Properties predicted by machine learning for possibly hypothetical materials (not calculations)

At the ML-r²SCAN level, RhPt5Ir24Zn3Sc15 (space group Amm2) shows a Drude plasma energy ħΩ_p of 3.53 eV.

At the ML-r²SCAN+rVV10 with HSE06 band edges level, an orthorhombic BaCeO3 (001)/rhombohedral InSe (0001) stack shows a VBO (BaCeO3 relative to InSe) of -0.29 eV.

At the ML-r²SCAN+U and PBEsol+U level, Ti4Co3CaO12 (space group Im-3) shows a high-frequency dielectric constant ε∞ of 7.84.

According to ML-HSE, Pu4K3O12 (space group C2/c) has an estimated energy gap of 1.73 eV.

According to ML-r²SCAN, a neutral missing Ca atom (VCa) in Sn8CoCa4 (space group Pmm2) (Ca-rich) has an E_f of 2.51 eV.

According to ML-r²SCAN+D3, amorphous Si15S14Se71 (remark: a learned potential made the glass) has a formation energy per atom (ΔEf) of -0.14 eV atom⁻¹.

At the ML-r²SCAN level, the Si (001)/AuZn interface, with segregated H shows an interfacial energy of 0.78 J m⁻².

According to ML-r²SCAN, Y6CSe3S2 (space group C2/m) has a rigidity modulus of 58 GPa.